Source of all values: a machine-learned model estimating the named method's output, not calculations or measurements. Some random noise has been added.

Checked the surrogate HSE06 incremental binding energy (separate cluster and interstitial minus the combined complex, all neutral) for the vacancy-dopant cluster In3V in diamond-cubic Ge with an extra Ru atom between lattice sites attached and got 1.9 eV.
The surrogate HSE06 number for the binding energy Eb (energy cost of separating the pair) for neutral pair from neutral constituents of a vacancy of Ge next to Ru on Ge's site in zinc-blende SiGe (F-43m, an ordered alloy) is about 2.1 eV.
Going by surrogate HSE06, the interstitial detachment energy (cost of moving the added interstitial far from the cluster, all species neutral) for the Sc interstitial held at a vacancy decorated with three B on adjacent substitutional sites in Si-I should be 4.6 eV.
For the F–Zn complex (F_{Si}–Zn_{i}) in zinc blende SiGe (F-43m, chemically ordered alloy), the binding energy of the complex (energy released on pairing) for neutral pair from neutral constituents at the surrogate HSE06 level of theory is 3.09 eV.
For the W interstitial paired with Sb replacing Ge in zinc-blende SiGe (F-43m, alloy with ordered site occupancy), the binding energy (positive if they attract) (between neutral defects) expected from surrogate HSE06 is about 0.37 eV.
Surrogate HSE06 predicts the E_bind for neutral defects (positive means attraction) for Au on Si's site next to Ru on Ge's site in zinc-blende SiGe (F-43m, an ordered alloy) to be about 0.17 eV.
In the surrogate HSE06 description of the As(Si)–Li(Si) complex in zincblende SiGe (an ordered alloy), the pairing energy (isolated defects minus complex) for neutral pair from neutral constituents is 1.4 eV.
What does surrogate HSE06 give for the binding energy (positive if they attract) (between neutral defects) of Sb_Ge–Ta_i in zincblende Si0.5Ge0.5 (chemically ordered alloy)? 0.4 eV.
Surrogate HSE06 predicts the binding energy (positive if they attract) (between neutral defects) for the Nb interstitial neighboring the H interstitial in zinc blende SiGe (modeled as an ordered alloy) to be about 1.6 eV.
For an extra C atom between lattice sites held at a vacancy decorated with one Ga on adjacent substitutional sites in Ge, the interstitial trapping energy (energy before capture minus energy after, neutral charge states throughout) expected from surrogate HSE06 is 5.1 eV.
For a system consisting of a cluster of two Sn and one S substituted next to a vacancy in α-Ge (remark: all defects neutral), the surrogate HSE06 overall binding energy is 3.5 eV.
As for Co in an interstitial position complexed with N in an interstitial position in diamond-cubic Ge (Fd-3m), the binding energy (neutral pair from neutral constituents, energy cost of separating the pair) with surrogate HSE06 comes out at 1.8 eV.
We consider the Ge4V cluster in diamond cubic Si (Fd-3m) with the Zn_i defect attached, for which the surrogate HSE06 sequential binding energy (energy with which the preformed neutral cluster holds one further neutral interstitial) is 5.0 eV.
Our surrogate HSE06 estimate of the binding energy for neutral pair from neutral constituents (isolated defects minus complex) for Li on Ge's site next to interstitial Mo in diamond-cubic Ge (Fd-3m) is 2.28 eV.
